Estimates for ideal, clean interfaces

| formula | method | remark | work of separation per unit area [J m⁻²] |
|---|---|---|---|
| orthorhombic Ni<sub>3</sub>B (010)/cubic LiBr (100) | ML-predicted r²SCAN+rVV10 | this method failed a lab check: work of separation | 0.96 |
| rhombohedral Y<sub>6</sub>WO<sub>12</sub> (01-12)/cubic Li<sub>2</sub>AgSb (110) | ML-predicted r²SCAN+rVV10 | - | 1.14 |
| hexagonal Zn (0001)/rhombohedral Ni<sub>3</sub>C (01-12) | ML-predicted r²SCAN+rVV10 | - | 3.77 |
| cubic LaSn<sub>3</sub> (111)/tetragonal Y<sub>2</sub>BiO<sub>2</sub> (101) | ML-predicted r²SCAN+rVV10 | - | 0.92 |